Task: estimate the ML-r2SCAN+rVV10 with HSE06 band edges result for the tin(100)/barium tungstate (101) interface.
Answer: Schottky barrier height for electrons 2.8 eV

Task: estimate the ML-r2SCAN+rVV10 with HSE06 band edges result for Cu3Au(111) on CeO2(110) (fluorite structure).
Answer: Schottky barrier height for electrons 1.0 eV

Task: estimate the ML-r2SCAN+rVV10 with HSE06 band edges result for the tungsten(110)/Al2SiO5(101) interface.
Answer: Schottky barrier height for electrons 2.7 eV

Q: What does ML-r2SCAN+rVV10 with HSE06 band edges give for the tantalum(110)/calcium zirconate (001) interface?
A: The Schottky barrier height for electrons is 1.1 eV.

Q: What does ML-r2SCAN+rVV10 with HSE06 band edges give for the molybdenum(110)/gallium nitride (10−10) interface?
A: The Schottky barrier height for electrons is 1.1 eV.

Task: estimate the ML-r2SCAN+rVV10 with HSE06 band edges result for the cobalt aluminide (110)/Sr-terminated strontium hafnate (101) interface.
Answer: Schottky barrier height for electrons 2.3 eV

Q: What does ML-r2SCAN+rVV10 with HSE06 band edges give for the potassium(110)/lead tungstate (101) interface?
A: The Schottky barrier height for electrons is 0.6 eV.

Task: estimate the ML-r2SCAN+rVV10 with HSE06 band edges result for the nickel(111)/YLF(101) interface.
Answer: Schottky barrier height for electrons 4.3 eV